Surrogate-model predictions

estimated r2SCAN+rVV10 gives cubic CdTe(100) on a cubic HfPdSn(100) substrate a W_sep of 1.85 J m-2.